Surrogate-model predictions

Compound, Symmetry, Case, Theory, Remark, Result
theta-Al2O3, -, vacancy left by a missing Al atom and Na occupying one Al site on neighbouring sites, ML-estimated HSE06, -, E_B (neutral) 1.78 eV
diamond-cubic Ge, Fd-3m, interstitial Co adjacent to Sb substituting for Ge, ML-predicted HSE06, -, neutral binding energy -0.15 eV
cuprite (Cu2O), -, Mg_Cu substitution beside indium at a copper site, surrogate HSE06, -, binding energy (positive if they attract) (In_Cu(0) + Mg_Cu(+1) → In_Cu–Mg_Cu(+1)) 0.25 eV
polar orthorhombic HfO2, -, Ba on Hf's site next to interstitial Cu, surrogate HSE06, -, binding energy (positive if they attract) (Fermi level at mid-gap) 0.66 eV
cubic diamond (C), -, single Sb atom replacing C and the Li interstitial on neighbouring sites, ML-HSE06, -, binding energy (positive if they attract) (Fermi level at mid-gap) -0.72 eV
wurtzite GaN, -, "nearest-neighbor pair of an extra, interstitial K atom and P replacing a N atom", ML-predicted HSE06, -, binding energy (positive if they attract) (between neutral defects) 0.18 eV
monoclinic Ga2O3, -, W_Ga-Zn_Ga complex, estimated HSE06, -, binding energy of the pair in charge state -1 0.06 eV
α-quartz GeO2, P3121, Cl occupying one O site adjacent to N at a site normally held by O, ML-HSE06, shallow levels aren't counted, position of the +3/+2 level above the VBM 0.42 eV
sphalerite ZnTe, -, I at a site normally held by Te in the first coordination shell of one Nb atom in place of a host Zn atom, ML-predicted HSE06, -, binding energy (positive if they attract) (I_Te(+1) + Nb_Zn(-1) → I_Te–Nb_Zn(0)) 0.74 eV
4H-SiC, -, "complex of an extra, interstitial chlorine atom and a hydrogen interstitial", ML-HSE06, -, stabilization energy of the pair in Cl_i(+1) + H_i(+1) → Cl_i–H_i(+2) 0.27 eV
β-Si3N4, -, single N vacancy as a nearest neighbour of one Fe atom in place of a host Si atom, ML-predicted HSE06, shallow levels aren't counted, thermodynamic charge transition level (-2/-3) from the valence band 4.66 eV
diamond cubic Si, Fd-3m, Te substituting for Si beside Ag substituting for Si, estimated HSE06, -, fixed-charge binding energy for Ag_Si(0) + Te_Si(+1) → Ag_Si–Te_Si(+1) 1.68 eV
zinc-blende SiGe, F-43m, "N_i defect and the Ge vacancy side by side, an ordered alloy", ML-predicted HSE06, -, energy released by the reaction v_Ge(-1) + N_i(-1) → v_Ge–N_i(-2) 2.21 eV
HfSiO4, I41/amd, molybdenum atom occupying a hafnium site paired with oxygen on the silicon site, ML-predicted HSE06, -, binding energy (attraction positive) for Mo_Hf(+2) + O_Si(0) → Mo_Hf–O_Si(+2) 0.48 eV
La2O3, -, "diffusing Ta interstitials with charge +2, hexagonal", estimated HSE06, -, rate-limiting migration barrier 1.68 eV
BN, -, "La in interstitial configuration, q = +1, hexagonal", surrogate r2SCAN, -, kinetic barrier to long-range diffusion 0.4 eV
α-quartz SiO2, -, 1NN complex of a single Ge atom replacing Si with interstitial Li, ML-estimated HSE06, -, pair binding energy at total charge -1 2.65 eV
"Hf0.5Zr0.5O2 in hafnia's polar orthorhombic form, with Hf and Zr in alternate (001) planes", -, Ta_Zr-Ti_Zr complex, surrogate HSE06, -, binding energy (positive if they attract) (Ta_Zr(-1) + Ti_Zr(-1) → Ta_Zr–Ti_Zr(-2)) 0.08 eV
sphalerite (ZnS), -, complex of Sn replacing a Zn atom and interstitial C, surrogate HSE06, -, binding energy for all-neutral constituents 1.64 eV
wurtzite ZnO, -, one As atom in place of a host O atom in the first coordination shell of Mg occupying one Zn site, estimated HSE06, -, pair binding energy (As_O(+3) + Mg_Zn(0) → As_O–Mg_Zn(+3)) 0.16 eV
bixbyite In2O3, -, -1 state of the interstitial N atom, ML-r2SCAN, -, activation energy for migration 1.68 eV
MgO, Fm-3m, P substituting for O paired with a Co atom at an interstitial site, surrogate HSE06, shallow levels aren't counted, position of the +6/+4 level above the VBM 0.21 eV
wurtzite BeO, "P63mc, No. 186", "interstitial vanadium diffusion, q=0", ML-estimated r2SCAN meta-GGA, -, migration barrier 1.54 eV
"crystalline InGaZnO4, with Ga and Zn ordered in rows", -, one Lu atom in place of a host In atom in the first coordination shell of W at a site normally held by In, surrogate HSE06, -, "binding energy, neutral complex from neutral partners 0.11 eV"
cubic Sc2O3, Ia-3, Si-on-Sc substitution paired with Cd substituting for Sc at nearest-neighbour distance, ML-estimated HSE06, -, reaction energy gain for Cd_Sc(0) + Si_Sc(+1) → Cd_Sc–Si_Sc(+1) 0.44 eV
zinc-blende ZnSe, -, complex of the C-on-Se substitution and substitutional In on the Zn site at nearest-neighbour separation, ML-HSE06, -, equilibrium binding energy at mid-gap 1.22 eV
TiC, Fm-3m, "Cl_Ti bound to a nearest-neighbour Ti vacancy, rock-salt", surrogate r2SCAN, -, hopping barrier for long-range diffusion 5.06 eV
SnO2, P42/mnm, "diffusing Ta interstitials carrying total charge +2, rutile", ML-estimated HSE06, -, rate-limiting migration barrier 1.83 eV
wurtzite AlN, -, tantalum in place of one aluminum atom beside aluminum substituting for nitrogen, estimated HSE06, -, association energy for Al_N(0) + Ta_Al(+2) → Al_N–Ta_Al(+2) 1.43 eV
Si2N2O, Cmc21, substitutional C on the N site next to W at a site normally held by Si, ML-estimated HSE06, shallow levels aren't counted, transition level above valence band (-2/-3) 6.57 eV